# Neural-network predictions for real and hypothetical materials

amorphous Si61La26Cu13 oxynitride with 12% N
functional: ML-r2SCAN+rVV10
remark: a learned potential made the glass
volumetric mass density: 4.01 g/cc

lutetium boron oxynitride glass (Lu0.89B0.11O0.93N0.38)
functional: ML-r2SCAN+rVV10
remark: a learned potential made the glass
volumetric mass density: 9.02 g/cc

amorphous Ba42Sb33Se25
functional: ML-r2SCAN+rVV10
remark: a learned potential made the glass
volumetric mass density: 5.32 g/cc

glassy Ti0.62Sn0.33B0.05
functional: ML-r²SCAN
remark: a learned potential made the glass
volumetric mass density: 5.73 g/cc

glassy Ni0.4Fe0.33B0.22Ga0.05
functional: ML-r²SCAN
remark: a learned potential made the glass
volumetric mass density: 7.85 g/cc

amorphous Hf75Mg19Si6 oxide
functional: ML-r2SCAN+rVV10
remark: a learned potential made the glass
volumetric mass density: 8.27 g/cc

calcium hafnium lead oxynitride glass (Ca0.41Hf0.31Pb0.28O1.177N0.089)
functional: ML-r2SCAN+rVV10
remark: a learned potential made the glass
volumetric mass density: 6.98 g/cc

yttrium gallium boron oxynitride glass (Y0.57Ga0.36B0.07O1.054N0.297)
functional: ML-r2SCAN+rVV10
remark: a learned potential made the glass
volumetric mass density: 5.03 g/cc

amorphous Si61P30Co9 oxide
functional: ML-r2SCAN+rVV10
remark: a learned potential made the glass
volumetric mass density: 2.48 g/cc

amorphous Hf33Zr29Mg19La19 oxide
functional: ML-r2SCAN+rVV10
remark: a learned potential made the glass
volumetric mass density: 6.71 g/cc

non-crystalline Ti–La–Bi–Li–O (19.8 at.% Ti, 8.4 at.% La, 4.9 at.% Bi, 4.9 at.% Li and 62 at.% O)
functional: ML-r2SCAN+rVV10
remark: a learned potential made the glass
volumetric mass density: 5.34 g/cc

amorphous Bi61Y23Si16 oxide
functional: ML-r2SCAN+rVV10
remark: a learned potential made the glass
volumetric mass density: 7.06 g/cc